Surrogate-model predictions for possibly hypothetical materials:

When LaNiMnSn2 (P4/nmm, #129) is calculated with ML-DFT (r2SCAN), the ε_2 at 633 nm is 17.9.